Predictions of a model fitted to DFT (not first-principles results)

| Formula | Space group | System | Method | Remark | Result |
|---|---|---|---|---|---|
| GaSb/In0.75Al0.125Ga0.125As grown on In0.625Ga0.375Sb(001) | - | - | ML-HSE06+SOC | this method failed a lab check | hole barrier from the first layer into the second 0.42 eV |
| CuCdMn2Br3Cl3 | C2/c | - | ML-r2SCAN | - | formation energy -1.12 eV per atom |
| NaBr(100) with a RbTbSe2(10-14) overlayer | - | - | ML-r2SCAN+rVV10 with HSE06 band edges | 4f levels left out | valence offset (film less substrate) 2.08 eV |
| rubidium lithium magnesium fluoride (RbLi2Mg2F7) | I4/mmm | Ba_Rb, under the most favorable growth conditions for the defect | ML-r2SCAN with HSE06 band edges | further charges may be stable | formation energy with Fermi level in mid gap -1.62 eV |
| c-BN(110) with an AuZn overlayer | - | - | ML-r2SCAN with HSE06 band edges | this method failed a lab check | electron barrier 2.23 eV |
| Ca0.5Pb0.5SnO3/BaGeO3 on PbHfO3(001) | - | - | an ML model of a dielectric-dependent hybrid+SOC | this method failed a lab check | electron barrier from the first layer into the second -2.04 eV |
| a-Si0.92Ba0.08O0.15N1.18 | - | - | ML-r2SCAN+rVV10 | a learned potential made the glass | formation energy -1.28 eV/atom |
| C4H12CuCl10O2 | P2_1/c | - | ML-r2SCAN+rVV10 | - | hole mass 9.4 m_e |
| CuAu(101)/B-type pentoxide-structured Ta2O5(110) | - | - | ML-r2SCAN+rVV10 with HSE06 band edges | - | electron barrier 2.17 eV |
| lead yttrium uranium sulfide (Pb2YUS6) | R3 | Tl_Pb | an ML model of the study of a defect (r2SCAN, against HSE06's band edges) | further charges may be stable | defect's formation energy in mid-gap, under the growth that favours it 0.13 eV |
| SiO2/HfO2 (amorphous, oxide dipole layer with Nd/Tm = 75/25) | - | - | ML-r2SCAN | a learned potential made the glass; this method failed a lab check; the HfO2 is largely crystalline | threshold shift -0.500 V |
| Ba4N2F | R-3m | - | ML-r2SCAN+rVV10 | - | shear modulus 8.0 GPa |